Estimated by a model fitted to DFT

Formula; Method; Remark; Work of separation [J/m²]
Fm-3m Co(100) on Pm-3m Ni3Si(100); surrogate r2SCAN+rVV10; -; 5.5
Pm-3n V3Si(100) on I4/mcm Hf2Si(001); surrogate r2SCAN+rVV10; -; 4.4
interface between Re(0001) and BaO-terminated cubic perovskite-type BaTiO3(001); surrogate r2SCAN+rVV10; this method failed a lab check: a work of adhesion's change between two substrates; 0.8
Ag3PS4(010) (Pmn2_1) covered by NiSi(001) (Pnma); surrogate r2SCAN+rVV10; this method failed a lab check: work of separation; 1.3